A fitted model's guesses for possibly hypothetical materials.

trigonal MnSeS4 (space group P3)
functional: ML-DFT (r2SCAN)
bulk modulus −V(∂P/∂V): 19 GPa